ML-r2SCAN meta-GGA predicts that La$_4$SiGe$_3$Rh$_{10}$ (Fm-3m) has a calculated density of 9.4 g/cm3. ML-r2SCAN meta-GGA gives HfZr3In2B2 (P3m1) a v$_m$ of 3.47 km/s.